ML estimates (not simulated directly):

Calculations on Se incorporated on the Ge sublattice in tetragonal Zr3GeO8 (I-42m) (optimal growth conditions for forming the defect) with ML-r2SCAN with HSE06 band edges (remark: further charges may be stable) yield a formation energy with Fermi level in mid gap of 1.73 eV.

Calculations on a-Si-B-Nb-Al-O (cation ratio Si:B:Nb:Al = 66:15:13:6) with ML-r2SCAN with HSE06's shift (remark: a learned potential made the glass; this method failed a lab check) yield a predicted Tauc gap of 4.94 eV.

With ML-r2SCAN+rVV10, we obtain for the (0001) surface of Bi2Sn3S9 (P63/m) an ionization potential of 5.81 eV.

With ML-r2SCAN+rVV10, we obtain for the P-3m1 zirconium disulfide (0001)/P6/mmm LaZn5(11-21) interface (remark: this method failed a lab check) a work of separation of 1.14 J/m².